single-layer MoSSe (S side down)/NiTe₂ by ML-r2SCAN+rVV10 with HSE06 band edges (remark: this method failed a lab check) => electron injection barrier 0.4 eV
ZrB12 on GaP(110) by ML-r2SCAN with HSE06 band edges (remark: this method failed a lab check) => electron injection barrier 0.9 eV
HfGeMn (100) surface [C2/c, no. 15] by ML-LDA => work function Φ 4.1 eV
amorphous Ge28As9S17Se46 by ML-r2SCAN+D3 (remark: a learned potential made the glass) => energy of formation (E_form) -0.2 eV/atom